Output of a DFT surrogate (not simulated directly).

MoN on Si(001) / ML-r2SCAN with HSE06 band edges (remark: this method failed a lab check) / φBn: 0.50 eV
YRh2 on AlGaN2(000-1) / ML-r2SCAN with HSE06 band edges (remark: this method failed a lab check) / φBn: 1.13 eV
IrO2 on β-Ga2O3(100) / ML-r2SCAN with HSE06 band edges (remark: this method failed a lab check) / φBn: 1.74 eV
TaPd3 on top of BeTe (001) / ML-r2SCAN with HSE06 band edges (remark: this method failed a lab check) / φBn: 1.99 eV
Nb3Rh on top of Si (001) / ML-r2SCAN with HSE06 band edges (remark: this method failed a lab check) / φBn: 0.43 eV
Ni2In3 on top of AlP (110) / ML-r2SCAN with HSE06 band edges (remark: this method failed a lab check) / φBn: 0.89 eV
AuGa2 on top of SiGe (110) / ML-r2SCAN with HSE06 band edges (remark: this method failed a lab check) / φBn: 0.86 eV
TiRu on Si(001), with segregated Ga / ML-r2SCAN with HSE06 band edges (remark: this method failed a lab check) / φBn: 0.46 eV